Surrogate-model predictions for known or invented materials (not calculations)

| compound | functional | remark | work of separation [J/m²] |
|---|---|---|---|
| I222 Ag₂BaSnSe₄ (001) grown on P2₁ HfZrO₄ (001) [ferroelectric hafnia (100)] | ML-r2SCAN+rVV10 | this method failed a lab check | 0.68 |
| I4₁/amd Sn (101) grown on Cmcm YGe₃ (001) | ML-r2SCAN+rVV10 | this method failed a lab check | 1.30 |
| P6₃/mmc Mo₂GaC (0001) grown on P4̄m2 Ga₂AsP (100) [zincblende (110)], fit 2 | ML-r2SCAN+rVV10 | this method failed a lab check | 3.26 |
| Fm3̄m Pd (100) grown on Fm3̄m KH (100) | ML-r2SCAN+rVV10 | this method failed a lab check | 1.43 |
| Pm-3m Sr3SnO(110) on Pmn21 Cu2ZnSiS4(010) | ML-r2SCAN+rVV10 | this method failed a lab check | 0.69 |
| Fd-3m LaRu2(110) on C2/m MgMoO4(110) | ML-r2SCAN+rVV10 | this method failed a lab check | 1.51 |
| P4₂/mnm TaO₂ (101) grown on Pm3̄m Na₃OCl (100) | ML-r2SCAN+rVV10 | this method failed a lab check | 1.96 |
| Fm-3m TbAs(100) on Pnma Sb2Se3(100) | ML-r2SCAN+rVV10 | this method failed a lab check | 0.45 |
| Pm-3m NbIr3(100) on P-3m1 Ge2Sb2Te5(0001) | ML-r2SCAN+rVV10 | this method failed a lab check | 2.43 |
| Fm-3m PbSe(100) on F-43m GaAs(110), fit 2 | ML-r2SCAN+rVV10 | this method failed a lab check | 0.40 |
| P6₃/mmc Lu (101̄0) grown on I4/mmm Sr₂TiO₄ (001), fit 2 | ML-r2SCAN+rVV10 | this method failed a lab check | 1.76 |
| R32 Ni₃S₂ (101̄1) grown on Fm3̄m SrF₂ (110) | ML-r2SCAN+rVV10 | this method failed a lab check | 0.46 |
| R-3m PtCoO2(0001) on C2/c Ba2ZnO3(010) | ML-r2SCAN+rVV10 | this method failed a lab check | 1.29 |
| P63/mmc C(0001) on P42/mnm SnO2(101) | ML-r2SCAN+rVV10 | this method failed a lab check | 0.38 |
| I4/mcm CuAl2(211) on Pm-3m Ca3BiN(110) | ML-r2SCAN+rVV10 | this method failed a lab check | 1.25 |
| I4₁/amd TiO₂ (112) grown on Fm3̄m Li₃Sb (110) | ML-r2SCAN+rVV10 | this method failed a lab check | 1.24 |